(2 0 1) Hg2CuGe2O7 surface (#113), from the bulk band edges | ML-r2SCAN | ionization potential: 6.71 eV